README: all listed values are machine-learned estimates of what the stated method would give and should not be cited as calculations or measurements. Some random noise has been added.

Estimated interstitial binding energy (relative to the existing neutral cluster and a distant neutral interstitial, positive if bound) for a single Nb interstitial bound to a complex of one vacancy and three Si on adjoining lattice sites in Ge (Fd-3m) (ML-HSE06): 3.5 eV.
Here the neutral-pair binding energy (positive when the pair is more stable than its separate neutral parts) for SiGe, ordered as zinc blende (the real alloy is random) with one vanadium atom in place of a host Ge atom sitting right next to the C_Ge substitutional defect is given by ML-HSE06 as 0.1 eV.
ML-HSE06 predicts the capture energy (drop in energy on adding one neutral interstitial to the neutral cluster) for an interstitial Ta atom trapped by the vacancy-centred BeV cluster in germanium to be about 3.0 eV.
ML-HSE06 | Ge (Fd-3m) containing one Cr atom in an interstitial position attached to a vacancy whose nearest neighbours include three Zn | incremental binding energy (separate cluster and interstitial minus the combined complex, all neutral) | about 2.19 eV
Turning to the nearest-neighbour configuration of Sr at a site normally held by Ge and an interstitial Ag atom in germanium, the ML-HSE06 binding energy (drop in energy from two distant neutral defects to one neutral pair) amounts to 1.9 eV.
For SiGe (F-43m) with one O atom in an interstitial position sitting right next to Cu occupying one Ge site (remark: all defects neutral), the pair binding energy at the ML-HSE06 level of theory is 0.79 eV.
Next is Ru occupying one Ge site and an interstitial Mn atom side by side in germanium, where ML-HSE06 puts the neutral-state binding energy at 1.8 eV.
Within the ML-HSE06 approximation, the defect-pair binding energy for the V_Si defect directly beside the Li_Si substitutional defect in SiGe (remark: all defects neutral) takes the value 1.7 eV.
The total binding energy (neutral cluster relative to all its separate neutral parts, positive if bound) that ML-HSE06 assigns to the CZn3V cluster in germanium is 2.89 eV.
Within the ML-HSE06 approximation, the defect-pair binding energy for interstitial Au and Ag on a host lattice site on neighbouring sites in Ge (Fd-3m) (remark: all defects neutral) takes the value about 1.37 eV.
At the ML-HSE06 level, the interstitial-to-cluster binding energy for a vacancy with one B on neighbouring lattice sites in silicon with an extra Li atom between lattice sites attached (remark: all defects neutral) is 2.18 eV.
